Within ML-r2SCAN+rVV10, TmIn3 (110)/SrMg (100) is found to have a shortest distance across of 2.89 Å.
Pm-3m NdHg(100) on P63mc AlN(10-10) was studied in ML-r2SCAN+rVV10, where its shortest distance across equals 2.44 Å.